Properties predicted by machine learning for known or invented materials (not simulated directly).

Calculations on Sr7Ti(BO3)6 (R-3) with ML-DD-r²SCANH with spin-orbit coupling yield an estimated energy band gap of 6.27 eV.
Calculations on Co7 Fe1 Mn8 Ni2 W1 (P-1, #2) with ML-DFT-PBEsol yield an estimated energy band gap of 0.00 eV.
Calculations on S1 Sc1(111) surface (Fm-3m, #225) with ML-r²SCAN+rVV10 yield a work function of 4.49 eV.
With ML-DFT (r2SCAN), we obtain for neutral V_S in Rb4 S5 W1 (P21/m, #11) (under sulfur-rich conditions) an E_f of 2.09 eV.
Calculations on Ag1 As1 S1(001) surface (Pnma, #62) (from the bulk band edges) with ML-hybrid DFT (HSE06) yield an IP of 5.06 eV.
Calculations on P in Cu at 550 K with ML-DFT (r2SCAN) yield a Gibbs energy of GB segregation of -0.87 eV.
Calculations on the In0.875Al0.125As0.8125Sb0.1875–Al0.3125Ga0.6875Sb heterointerface on a (001) InAs substrate with ML-HSE06+SOC (remark: this method failed a lab check) yield a conduction band offset of the second layer with respect to the first layer of 1.00 eV.
With ML-r²SCAN with HSE06 band edges, we obtain for a film of Sc5Sn3 on diamond(001) (remark: this method failed a lab check) a ΦBn of 4.03 eV.
Calculations on Ag2 Ga1 S3 (Cc, #9) with ML-DFT (r2SCAN) (remark: without LO-TO splitting) yield a top zone-centre optical mode of 353 cm^-1.
With ML-r²SCAN+rVV10 with HSE06 band edges, we obtain for a film of Cu(110) [Fm-3m] on Li2S(110) [Fm-3m] (remark: this method failed a lab check) a ΦBn of 1.48 eV.
Calculations on amorphous B75Si25 oxide with ML-DFT (r2SCAN) (remark: a learned potential made the glass) yield a low-frequency dielectric constant of 3.64.
Calculations on Bi1 O6 Pd1 Ta1 (P312, #149) with ML-hybrid DFT (HSE06) yield an ε∞ of 6.54.
Calculations on V_La in Bi8 In3 La21 Te48 (P1, #1) with ML-hybrid DFT (HSE06) (remark: further charges may be stable) yield a (0/−1) thermodynamic transition level above the valence band edge of 0.22 eV.
Calculations on Fe24 Ga24 Ta3 Ti1 (Imm2, #44) with ML-DFT (r2SCAN) yield an estimated energy band gap of 0.00 eV.
With ML-r²SCAN+rVV10, we obtain for H1 Nb2 (I4/m, #87) an enthalpy of formation of -0.19 eV/atom.
With an ML model of a dielectric-dependent hybrid+SOC, we obtain for the NaTaO3–AgTa0.5Nb0.5O3 heterointerface on a (001) LaAl0.75Sc0.25O3 substrate (remark: this method failed a lab check) a conduction band offset of the second layer with respect to the first layer of -0.72 eV.
Calculations on Rb3Cr2CdCl6F3 (Fdd2) with ML-r²SCAN+rVV10 yield an estimated energy band gap of 1.54 eV.
Calculations on Nb2 P4 S9 Sc18 Sn3 (C2/m, #12) with ML-hybrid DFT (HSE06) yield an estimated energy band gap of 0.00 eV.
With ML-DFT (r2SCAN), we obtain for Ag1 Al2 Sr3 (Pnma, #62) an enthalpy of formation of -0.21 eV/atom.
With ML-DFT (r2SCAN), we obtain for ordered Na0.5Li0.5Cl(0001) surface (R-3m, #166) a surface formation energy of 0.24 J m⁻².
With ML-r²SCAN+rVV10, we obtain for RaCa2Fe2O6 (C2) a CBM effective mass of 9.4 m₀.
With ML-r²SCAN+rVV10, we obtain for the (110) surface of Sc2WO6 (P42/mnm) an IP of 7.43 eV.
With an ML model of the study of adsorption in HSE06+D4 (starting from r²SCAN's structures), we obtain for Mg3 Ni1 Sb1(11-21) surface (P3m1, #156) a ΔE_H* (HSE06+D4) of -0.71 eV.
Calculations on Cl6 Li1 Pd1 Tl1 (P42nm, #102) with ML-DFT (r2SCAN) yield a CBM effective mass of 1.40 m₀.